# Estimates from a network trained on simulations for real and hypothetical materials (not simulated directly)

| compound | symmetry | case | theory | remark | charge-state transition level (+/0) referenced to the VBM [eV] |
|---|---|---|---|---|---|
| Ag2AlInSe4 | I-4 | Al on Ag's site | ML-r2SCAN with HSE06 band edges | further charges may be stable | 1.42 |